Estimates, from a fitted model

Table. ML-estimated thermal conductivity λ [W/(cm K)].
Er6MnSe2 0.014
Ir1.007S1.9Se0.1 0.12
RbMnH3 0.032
Rb3Ga4Ni2Br3Cl16 0.0079
Fe(BrO3)3 0.025
SrTl6SnSb2Se8 0.0026
RbTmS2O8 0.019
Ca2.9Al2Fe0.1Si3H0.28O12 0.058
SnCoS 0.042
monoclinic KLu(TeS4)2 [C2/c, no. 15] 0.010
Cs8NbN2O3F 0.0049
La3Nb3Fe6SeO21 0.020
Al7Ru4S8 0.047
Gd2.9Pb0.1Sc5O12 0.035
Be0.79Sr0.21F2 0.030
monoclinic Ca2TeCu0.5Co0.5O6 [P2_1/c, no. 14] 0.026
In0.29Ga0.71As 0.10
Ge0.28Mg2Si0.72 0.040
Li4Mg2Cd2SiGe2 0.015
CaZn2Bi2 0.021
tetragonal PO2 [I4_1/a, no. 88] 0.048
Ba4YB3O10 0.016
CaMgGeO4 olivine 0.038
calcium metaplumbate (CaPbO3) 0.028
Sc0.25Bi0.75I3 [R-3] 0.0040
KNaCuGe4O10 0.028
SbPbOCl2 0.0064
CaGeP2 0.073
Lu1.99Dy0.01CdSe4 [Fd-3m] 0.021
Li5Tl9As2Se10 0.0037
HfFeSe 0.057
Al0.9In1.1Se3 0.009